A fitted model's guesses for materials that may not exist:

Calculations on the AlGaN2(000-1)–TiOs interface with ML-DFT-r2SCAN yield an interface energy of 1.86 J/m².

Calculations on amorphous Al2O3-TiO2-SiO2 (42.9 mol% TiO2 and 14.3 mol% SiO2, balance Al2O3) with ML-DFT-r2SCAN (remark: a learned potential made the glass) yield a formation energy of -3.07 eV/atom.

Calculations on the (111) face of Ge (germanium) in Fd-3m with ML-RPBE yield an adsorption energy of H by RPBE of -0.16 eV.

With an ML model of the study of a defect (r2SCAN+rVV10, against HSE06's band edges, with one trapped carrier's self-interaction removed), we obtain for Y_Bi in Bi2OSe2 in P4/nmm (remark: further charges may be stable) a defect's formation energy in mid-gap, under the growth that favours it of 0.59 eV.

Calculations on a dilute S solute in Sb in R-3m with ML-r2SCAN+rVV10 yield a heat of solution from its element of 0.23 eV.

With ML-DFT-r2SCAN, we obtain for Al4Ca3InSi in Aem2 a plasma frequency of 3.43 eV.

Calculations on V_S in AlCuS5Zn3 in P1 with ML-DFT-HSE06 (remark: further charges may be stable) yield a transition level above valence band (+1/0) of 1.08 eV.

Calculations on C6H8I2F3N3 in Cmcm with ML-r2SCAN+rVV10 yield a hole mass of 2.28 m_e.

Calculations on Mn6IrPt5 in Pmmm with ML-DFT-HSE06 yield a predicted band gap of 0.00 eV.

With ML-DFT-r2SCAN, we obtain for La4Ni2Zn3 in C2/m a plasma frequency of 2.74 eV.

Calculations on Ba3SmScS6 in R-3c (at 300 K) with ML-r2SCAN+rVV10 yield an isotopically pure lattice thermal conductivity of 2.28 W/(m K).

Calculations on amorphous SiO2-Al2O3-Y2O3 (19.9 mol% Al2O3 and 17.1 mol% Y2O3, balance SiO2) with an ML model of a learned potential yield a density of 3.19 g/cm³.